Approximate values from a learned model for possibly hypothetical materials (not simulated directly):

* Ba4 Ca1 Nb2 O12 Sn1 [R3̄m, #166], interstitial barium diffusion, ion charge: 1, path: the easiest: ML-HSE06 on a learned potential's paths migration barrier 0.54 eV
* 1L-GeSe/TiTe₂ interface: ML-r2SCAN+rVV10 unrelaxed work of separation 0.33 J/m²
* strontium tetraborate (SrB₄O₇) [Pmn2₁, #31], (111) slab, from the bulk band edges: ML-r2SCAN ionization potential 6.76 eV
* MgHgBe2Se4 [I-42m]: ML-r2SCAN+rVV10 mean linear thermal expansion at 300 K 7.1 ppm/K
* NaBa2C6S2 [P-3m1]: ML-r2SCAN mean linear thermal expansion at 300 K 15.1 ppm/K
* Cu3 Eu2 Rh6 Y8(010) [C2/c, #15]: ML-r2SCAN work function 2.95 eV
* Cl37 Cs28 Cu2 I1 Tl8 [Immm, #71]: ML-r2SCAN+rVV10 electron effective mass 1.20 m_e
* As14 Sr9 Te3 [I2₁3, #199]: ML-r2SCAN+rVV10 shear modulus 20.5 GPa
* amorphous Ga6S94: ML-r2SCAN+rVV10 (remark: a learned potential made the glass) density 2.14 g/cm³
* non-crystalline Si–C–O–H (11 at.% Si, 67 at.% C, 11 at.% O and 11 at.% H, density 3.156 g/cm³): ML-r2SCAN+rVV10 (remark: a learned potential made the glass) Young's modulus 455 GPa
* Ga3 In1 P4 [P4̄3m, #215], substitutional aluminum impurity at the indium site (Al_In): ML-DD-RSH-CAM (remark: further charges may be stable) transition level above valence band (0/-1) 2.14 eV
* C₁₁H₂₀N₂O [P2₁, #4]: ML-r2SCAN+rVV10 formation energy -0.18 eV/atom
* Hf2 Ni6 Ru1 Ti6 [P4/mbm, #127]: ML-r2SCAN shear modulus 57 GPa
* non-crystalline AlHfLaZrOx (Al:Hf:La:Zr = 45:29:14:12): ML-r2SCAN+rVV10 (remark: a learned potential made the glass) density 6.04 g/cm³
* InₓAl₁₋ₓAs (x = 0.5625)/In₀.₀₆₂₅Al₀.₉₃₇₅As₀.₂₅Sb₀.₇₅ heterostructure grown on In₀.₃₇₅Al₀.₆₂₅Sb(001): ML-HSE06 + spin-orbit coupling (remark: this method failed a lab check) hole barrier from the first layer into the second -0.14 eV
* Al alloyed with Cl (T = 750 K): ML-r2SCAN free energy of segregation to grain boundaries -1.40 eV
* johnbaumite (Ca₅(AsO₄)₃(OH)) [P6₃, #173]: ML-r2SCANh static dielectric constant 10.4
* Np1 Ti1(211) [Fm3̄m, #225]: ML-PBEsol surface energy 1.96 J/m2
* YNb deposited on a-SiO₂: ML-r2SCAN (remark: a learned potential made the glass) unrelaxed work of separation 2.91 J/m²
* copper(II) selenide (CuSe) [P6₃mc, #186]: ML-HSE06 formation energy -0.22 eV/atom
* Fe1 Mg2 Mn2 Zn4 [Cmcm, #63]: ML-r2SCAN, quasi-harmonic to first order mean linear thermal expansion at 300 K by r2SCAN 18.7 10⁻⁶/K
* mercury(II) tellurite (HgTeO₃) [P1̄, #2]: ML-r2SCAN static dielectric constant 14.5
* Pr6 Zn5(310) [Immm, #71]: ML-r2SCAN surface energy 0.97 J/m2
* Na2 O12 Pt3 Sb2(0001) [P1̄, #2]: ML-r2SCAN+rVV10 ionization potential 5.47 eV
* F4̄3m InSb(100)/Pbca HfO₂(001) stack: ML-r2SCAN+rVV10 (remark: this method failed a lab check) work of separation 0.58 J/m²
* CoGa₃/SiGe(110) contact: ML-r2SCAN with HSE06 band edges (remark: this method failed a lab check) electron barrier 0.72 eV
* amorphous Sb75La25 oxide: ML-HSE06 (remark: a learned potential made the glass) estimated gap with tail states 3.86 eV
* Ba1 Ge2 Mn1 Pd1 W4(120) [Pnnm, #58]: ML-r2SCAN work function 3.58 eV
* Ca₀.₅Pb₀.₅Zr₀.₅Sn₀.₅O₃/LaScO₃ heterostructure grown on Ba₀.₅Sr₀.₅Zr₀.₅Ti₀.₅O₃(001): an ML model of a dielectric-dependent hybrid + spin-orbit coupling (remark: this method failed a lab check) hole barrier from the first layer into the second 0.85 eV
* silicon carbide (SiC) [P3m1, #156], substitutional titanium impurity at the silicon site (Ti_Si), in the growth environment that most promotes this defect: ML-r2SCAN with HSE06 band edges (remark: further charges may be stable) formation energy with Fermi level in mid gap 2.27 eV
* Sc3NbMn8 [P1]: ML-r2SCAN shear modulus 65 GPa
* bilayer Nb2CuSe4: ML-r2SCAN+rVV10 (remark: this method failed a lab check) work of separation 0.402 J/m²